Surrogate-model predictions

Task: estimate the estimated r²SCAN+rVV10 result for cubic Li₂Se(110) deposited on rhombohedral PrAlO₃(11-20).
Answer: work of separation 1.2 J/m²

Task: estimate the estimated r²SCAN+rVV10 result for the N-terminated TaN(10−12) (tungsten carbide structure)/Re(0001) interface (remark: this method has passed no lab check, and failed one on pairs that react).
Answer: work of separation 3.1 J/m²

Task: estimate the estimated r²SCAN+rVV10 result for Fd-3m LaNi2(110) on P63mc AlN(10-10) (remark: this method failed a lab check: work of separation).
Answer: work of separation 2.3 J/m²

Q: What does estimated r²SCAN+rVV10 give for Pb(001) on TiSi(110) (FeB structure) (remark: this method has passed no lab check, and failed one on pairs that react)?
A: The work of separation is 1.2 J/m².

Task: estimate the estimated r²SCAN+rVV10 result for cubic LaRh₂(100) deposited on monoclinic La₂Si₂O₇(011) (remark: this method failed a lab check: work of separation).
Answer: work of separation 2 J/m²

Q: What does estimated r²SCAN+rVV10 give for fcc Pb(111) deposited on cubic LaSn₃(111)?
A: The work of separation is 1.1 J/m².

Task: estimate the estimated r²SCAN+rVV10 result for tetragonal Hf₅Te₄(100) deposited on antiperovskite Na₃OCl(110) (remark: this method failed a lab check: work of separation).
Answer: work of separation 0.2 J/m²

Task: estimate the estimated r²SCAN+rVV10 result for I41md TaP(101) on P63/mmc Hf(0001).
Answer: work of separation 4.2 J/m²